Machine-learning estimates for possibly hypothetical materials:

Within ML-r²SCAN, LiBe5NOF12 [C2] is found to have a 66 component of the elastic stiffness tensor in Voigt notation of 18.7 GPa.